# Learned estimates of DFT results for materials that may not exist (not calculations)

At the ML-r2SCAN meta-GGA level, Ga dissolved in Al at 750 K shows a ΔG_seg at grain boundaries of -0.24 eV. According to ML-r2SCAN meta-GGA, Ta in Al at 800 K has a ΔG_seg at grain boundaries of -0.31 eV.